Approximate values from a learned model for materials that may not exist.

We ran ML-DFT-r2SCAN on Ba₅Ge₅Te₆O₉ [No. 12] and found that its B0 is 32.7 GPa. We ran ML-DFT-HSE06 on a substitutional manganese impurity at the iridium site (Mn_Ir) in Li₆IrO₆ [No. 148] (remark: further charges may be stable) and found that its acceptor ionization energy (-1/0) is 0.82 eV. When Rb2SnBr5F [I4mm] is calculated with ML-r2SCAN+rVV10, the hole effective mass is 1.38 m_e. We ran ML-r2SCAN+rVV10 on amorphous 69.3PbO–30.7Ta₂O₅ (mol%) (remark: a learned potential made the glass) and found that its per-atom formation energy is -2.37 eV/atom. We ran ML-DFT-r2SCAN on amorphous SiO2/HfO2 with an oxide layer of 50% Ho and 50% V (remark: a learned potential made the glass; this method failed a lab check; the HfO2 is largely crystalline) and found that its threshold voltage shift is -0.197 V. When amorphous Hf57Sr43 oxide is calculated with ML-r2SCAN with HSE06's shift (remark: a learned potential made the glass; this method failed a lab check), the estimated Tauc optical gap is 5.38 eV. When amorphous Fe₅₂Co₁₇B₁₇Ta₁₄ is calculated with ML-DFT-r2SCAN (remark: a learned potential made the glass), the mass density is 9.65 g/cm^3. When the AgNbO₃/YAl₀.₇₅Sc₀.₂₅O₃ interface (substrate: KTaO₃(001)) is calculated with an ML model of a dielectric-dependent hybrid + SOC (remark: this method failed a lab check), the barrier height for electrons going from AgNbO₃ to YAl₀.₇₅Sc₀.₂₅O₃ is 3.52 eV. We ran ML-r2SCAN+rVV10 on Fe(110) on TaN-ended TaN(10−11) (tungsten carbide structure) (remark: this method failed a lab check) and found that its ideal work of separation (W_sep) is 3.84 J/m2. When the CdSe/InAlAs (In content 43.75%) interface (substrate: InP(110)) is calculated with ML-HSE06 + SOC (remark: this method failed a lab check), the barrier height for electrons going from CdSe to In₀.₄₃₇₅Al₀.₅₆₂₅As is 0.66 eV. When N₁₈H₂₀Li₂O₁₂ [No. 156] is calculated with ML-r2SCAN+rVV10, the shear modulus of elasticity is 11.0 GPa. We ran ML-r2SCAN with HSE06 band edges on zinc on the tungsten site (Zn_W) in Mg₂ZnWN₄ [No. 121] (remark: further charges may be stable) and found that its acceptor ionization energy (-1/0) is 1.69 eV.